About these data: all values are estimated by a machine-learned model of the named method and are neither calculated nor measured. Some random noise has been added.

For the pair dissociation energy (energy needed to split the neutral pair into isolated neutral defects) for the nearest-neighbour pair of a vacancy left by a missing O atom and Sc at a site normally held by Si in α-quartz SiO2, the ML-predicted HSE06 value is about 2.8 eV.
Q: What is the ML-predicted HSE06 binding energy (neutral pair relative to its separate neutral parts, positive if bound) for a complex of an extra S atom between lattice sites and P at a site normally held by As at nearest-neighbour separation in AlAs? A: 0.51 eV.
What does ML-predicted HSE06 give for the pair binding energy (neutral charge states, negative if unbound) of the Mo-on-Si substitution paired with substitutional H on the C site at nearest-neighbour distance in 3C-SiC? 1.81 eV.
System: one C atom in place of a host O atom as a nearest neighbour of interstitial S in α-quartz SiO2 (remark: all defects neutral); functional: ML-predicted HSE06; pair binding energy: 4.0 eV.
Density functional theory with ML-predicted HSE06 puts the pair stabilization energy (energy saved by combining two neutral defects into a neutral complex) for Te at a site normally held by O adjacent to the Te-on-O substitution in CeO2 (Fm-3m) at 0.8 eV.
Here the association energy (energy released on pairing, with all species neutral) for a vacant Mo site directly beside Au on the Mo sublattice in bulk 2H-MoS2 is given by ML-predicted HSE06 as 0.6 eV.
The dopant segregation energy (best interface site relative to the semiconductor interior, negative if the interface is preferred) for a single Mo interstitial at the interface between Gd3Si5 and Ge(001) (remark: an idealized interface), according to ML-predicted r2SCAN, is -3.4 eV.
In the case of Au(001) on IrO2(101) (rutile structure) with H at a coverage of 0.83 ML between them (remark: this method has passed no lab check, and failed one on pairs that react), the work of separation from ML-predicted r2SCAN+rVV10 is 0.75 J/m².
The entry for substitutional Be at the interface of Si(001) with an overlayer of Rh2Ge (Co2Si type) (remark: an idealized interface) records the ML-predicted r2SCAN minimum segregation energy (interface minus semiconductor interior, at the most favourable site) as -2.3 eV.
With ML-predicted HSE06, the total neutral-cluster binding energy for the vacancy-dopant cluster Ge3InV in silicon is 3.3 eV.
We report the ML-predicted r2SCAN segregation energy per dopant atom for a single Bi atom replacing Si at the junction of Pt2Si (ThH2 type) and Si(111) (remark: an idealized interface) as about -0.7 eV.
We consider the nearest-neighbour pair of the Au_Hf substitutional defect and the Re-on-Hf substitution in monoclinic HfO2, for which the ML-predicted HSE06 pair binding energy (neutral charge states, negative if unbound) is about 2.15 eV.
The predicted relaxed interfacial work of separation for an overlayer of Au(001) on β-YF3-type YF3(111) with 0.13 ML of Cl at the buried interface (remark: this method failed a lab check: a work of adhesion's change between two substrates), using ML-predicted r2SCAN+rVV10, is 0.6 J/m2.
Modelling a layer of Pt(111) on a substrate of Ga-ended Ti2GaC(0001) (211 MAX structure) with C at a dose of 1.4e15 cm^-2 sandwiched between them (remark: not checked against measurements) with ML-predicted r2SCAN, one finds that the work of separation (relaxed, with the impurity staying on whichever surface gives the lower energy) is 1.0 J/m².
The ML-predicted HSE06 pair binding energy (neutral charge states, negative if unbound) for a complex of C at a site normally held by Ge and Hf occupying one Ge site at nearest-neighbour separation in SiGe, ordered as zinc blende (the real alloy is random) is 0.9 eV.
